In place of calculations or measurements, all entries below give a machine-learned model's estimate of what the named method would yield. Some random noise has been added.

As for the Ni adatom and H substituting for S in adjacent positions in the monolayer WS2 lattice, the neutral complex binding energy with ML-predicted HSE06 comes out at 1.9 eV.
We report the ML-predicted HSE06 defect-pair binding energy (all species neutral, positive for attraction) for a defect pair in rhombohedral LaAlO3 with N at a site normally held by O next to S on the O sublattice as 0.4 eV.
Applied to a complex of the Sr_Ti substitutional defect and the Ru_i defect at nearest-neighbour separation in TiO2 (P42/mnm), ML-predicted HSE06 gives the defect binding energy (pair and separate parts all uncharged, positive means bound) as 4.3 eV.
ML-predicted HSE06 predicts the neutral-pair binding energy for the nearest-neighbour configuration of Be at a site normally held by Si and W at a site normally held by Si in 4H-SiC to be 1.3 eV.
The entry for the first-neighbour pair formed by interstitial vanadium and an extra vanadium atom between lattice sites in ZnTe (F-43m) (remark: all defects neutral) records the ML-predicted HSE06 defect-defect binding energy as about 2.83 eV.
Modelling the nearest-neighbour configuration of La on the Ge sublattice and a single Co atom replacing Ge in rutile GeO2 with ML-predicted HSE06, one finds that the association energy (energy released on pairing, with all species neutral) is about 0.53 eV.
The complex binding energy (sum of the two neutral formation energies minus that of the neutral pair) obtained with ML-predicted HSE06 for one H atom in an interstitial position adjacent to a single Zr interstitial in CdTe is about 2.4 eV.
For the Pd_Sn substitutional defect paired with Br substituting for O at nearest-neighbour distance in SnO (P4/nmm), the neutral-pair binding energy (positive when the pair is more stable than its separate neutral parts) expected from ML-predicted HSE06 is about 2.4 eV.
Within the ML-predicted HSE06 approximation, the pairing energy (isolated neutral defects minus neutral pair, positive if bound) for a defect pair in hexagonal La2O3 with a single Ga atom replacing La next to Li occupying one La site takes the value about 0.0 eV.
